Learned estimates of DFT results for materials that may not exist (not first-principles results)

Fe<sub>3</sub>S<sub>4</sub> (2L) by ML-r2SCAN+rVV10 (remark: this method failed a lab check) -> energy per unit area required to separate the layers 0.381 J m-2